To the reader: each result here is what a machine-learned model estimates the named functional would give, not a calculation or measurement. Some random noise has been added.

Our ML-HSE06 estimate of the binding energy (energy cost of separating the pair) for neutral defects for a pair made of the F interstitial and the Sc interstitial (F_{i}–Sc_{i}) in beta-Ga2O3 (C2/m, no. 12) is about 4.5 eV.
What does ML-HSE06 give for the binding energy Eb for neutral pair from neutral constituents (energy released on pairing) of Ta on W's site next to interstitial S in 2H-WS2 (P63/mmc)? about 0.09 eV.
[ML-HSE06] The Eb for neutral pair from neutral constituents (energy cost of separating the pair) for a B interstitial defect neighboring a Cr interstitial defect in 3C-gallium monophosphide is about 2.40 eV.
The ML-HSE06 value of the pairing energy (energy cost of separating the pair) for neutral pair from neutral constituents for the complex formed by Ta replacing N and the H interstitial (Ta_N–H_i) in sinoite (Si2N2O) is about 0.72 eV.
For a Bi-for-O substitution next to a Br-for-O substitution (BiO–BrO) in hexagonal lanthanum sesquioxide, the ML-HSE06 binding energy (neutral defects, isolated defects minus complex) is 1.9 eV.
Within the ML-HSE06 approximation, the binding energy (positive if they attract) (between neutral defects) for a scandium–tungsten defect pair (Scᵢ–W_Al) in rhombohedral perovskite LaAlO₃ takes the value about 0.7 eV.
